Output of a DFT surrogate for possibly hypothetical materials (not first-principles results)

TiN(001) on YPO4(100) (zircon structure) by ML-r2SCAN+rVV10 (remark: this method failed a lab check) -> work of separation 0.8 J/m²
In₀.₀₆₂₅Al₀.₁₂₅Ga₀.₈₁₂₅N/AlGaN (Al fraction 0.5625) heterojunction on GaN(0001) by ML-HSE06 + SOC (remark: this method failed a lab check) -> electron barrier from the first layer into the second 0.7 eV
hexagonal AgTlS₂ [P6̄m2] by ML-DD-r2SCANH with spin-orbit coupling -> predicted band gap 0.3 eV
LaBiMg6O9 [P21/m], (10-2) surface by ML-r2SCAN+U+rVV10 -> ionization energy 4.5 eV
rhombohedral ScSi₂OsRu(101̄1) surface [R3̄] by ML-RPBE -> adsorption energy of N by RPBE -0.5 eV
Si0.09375Ge0.90625/In0.5625Ga0.4375P on Si0.625Ge0.375(001) by ML-HSE06 + SOC (remark: this method failed a lab check) -> hole barrier from the first layer into the second 0.9 eV
WMo6Fe [P4/mmm] by ML-DFT-r2SCAN -> bulk modulus 259 GPa
Rh2CuAg [R-3m], (0001) surface by ML-RPBE -> adsorption energy of H by RPBE 0.2 eV
cubic SrCaAuP [F4̄3m] by ML-DFT-r2SCAN -> shear modulus 29 GPa
RuCr/a-HfSiO₄ stack by ML-DFT-r2SCAN (remark: a learned potential made the glass; this method failed a lab check) -> effective work function 4.4 eV
Sc3Cu6Sn2Ge14Pd6 [P1] by ML-DFT-r2SCAN -> formation energy -0.3 eV/atom
P4/mmm CoPt(001) on Fm-3m PbS(111) by ML-r2SCAN+rVV10 (remark: this method failed a lab check) -> work of separation 1.3 J/m²